Estimated by a model fitted to DFT

monoclinic hafnium dioxide in #14, N replacing O adjacent to Sc replacing Hf by ML-predicted HSE06 => E_b (isolated defects minus complex) for N_O[+2] + Sc_Hf[−1] ⇌ (N_O-Sc_Hf)[+1] 0.81 eV
β-gallia in #12, Ca replacing Ga adjacent to La replacing Ga by surrogate HSE06 => E_b (isolated defects minus complex) for E_F at midgap 0.04 eV
B4 zinc monoxide, Sc replacing Zn adjacent to interstitial Zn by ML-estimated HSE06 => E_b (isolated defects minus complex) for Sc_Zn[+1] + Zn_i[+2] ⇌ (Sc_Zn-Zn_i)[+3] -0.93 eV
C in Fd-3m, B on C's site next to interstitial O by estimated HSE06 => E_b (isolated defects minus complex) for B_C[−1] + O_i[0] + h⁺ ⇌ (B_C-O_i)[0] 1.43 eV
α-quartz SiO2 in P3221, interstitial F next to interstitial Li by ML-estimated HSE06 => E_b (isolated defects minus complex) for E_F at the VBM -0.67 eV
β-carborundum, Al replacing Si adjacent to an interstitial N atom by ML-predicted HSE06 => E_b (isolated defects minus complex) for E_F at the CBM -0.13 eV
bixbyite indium sesquioxide, W replacing In adjacent to an interstitial N atom by surrogate HSE06 => E_b (isolated defects minus complex) for neutral defects 2.62 eV
monoclinic zirconium oxide, Ba replacing Zr adjacent to Ni replacing Zr by estimated HSE06 => E_b (isolated defects minus complex) for neutral defects 1.54 eV
CuAu-type In0.5Ga0.5As, Fe replacing Ga adjacent to Zr replacing Ga, ordered mixed crystal by surrogate HSE06 => E_b (isolated defects minus complex) for Fe_Ga[0] + Zr_Ga[+1] ⇌ (Fe_Ga-Zr_Ga)[+1] 0.11 eV
diamond-cubic germanium in #227, N on a lattice site adjacent to an interstitial F atom by ML-HSE06 => E_b (isolated defects minus complex) for N_Ge[−1] + F_i[−1] ⇌ (N_Ge-F_i)[−2] 0.31 eV
InGaZnO4 in P2/m, Li on In's site next to Sn on Ga's site, an ordered alloy by estimated HSE06 => E_b (isolated defects minus complex) for Li_In[0] + Sn_Ga[+1] ⇌ (Li_In-Sn_Ga)[+1] 0.21 eV
anatase titanium(IV) oxide in #141, Ba replacing Ti adjacent to Mg replacing Ti by ML-predicted HSE06 => E_b (isolated defects minus complex) for Fermi level at the host's own trapped hole's level 0.12 eV